Machine-learning estimates for possibly hypothetical materials (not calculations)

Ir$_5$Rh$_6$Zn (Immm) by ML-r2SCAN -> estimated bandgap energy 0.00 eV
Ba$_2$Pd$_3$Si (R$\bar{3}$m) by ML-r2SCAN-L -> enthalpy of formation -0.57 eV atom⁻¹
CaAuPb (Pnma), gold–lead anti-site defect pair, charge: 0 by ML-r2SCAN -> formation energy of a close antisite pair 0.78 eV
TlTaSi3O9 (P-6c2) by ML-r2SCAN+U and HSE06 -> ion-clamped dielectric constant 3.00
hexagonal close-packed lutetium (0001) on a hexagonal boron nitride (0001) substrate by ML-r2SCAN+rVV10 with HSE06 band edges (remark: this method failed a lab check) -> Schottky barrier Φ$_n$ 1.46 eV
BeSi$_4$O$_9$ (Ccc2) by ML-r2SCAN (remark: without LO-TO splitting) -> highest Γ-point phonon frequency 1274 cm-1
LiCd$_2$Zn$_2$AlS$_6$ (P2$_1$), F-for-S substitution (F$_\text{S}$) by an ML model of the study of a defect (r2SCAN+rVV10, against HSE06's band edges, with one trapped carrier's self-interaction removed) (remark: further charges may be stable) -> formation energy of the defect with the Fermi level at mid-gap, under growth conditions that favour it 1.10 eV
Mg$_7$Zr$_3$Sc$_6$Sn$_2$Pd$_{16}$ (P3m1) by ML-r2SCAN -> estimated bandgap energy 0.00 eV
Sr$_5$Cd$_2$Sb$_5$Pd (Cmcm) by ML-r2SCAN+rVV10 -> estimated bandgap energy 0.00 eV
a-P$_{0.5}$Zr$_{0.5}$O$_{1.37}$N$_{0.59}$/In$_2$AsP interface by ML-r2SCAN with hybrid band edges (remark: a learned potential made the glass; this method failed a lab check) -> electron tunneling barrier 2.91 eV
YPd$_2$Cu$_3$ (P6/mmm) by ML-r2SCAN -> intraband plasma frequency 4.98 eV
LaAuSb$_2$ (P4/nmm) by ML-r2SCAN+rVV10 -> G-modulus 32.5 GPa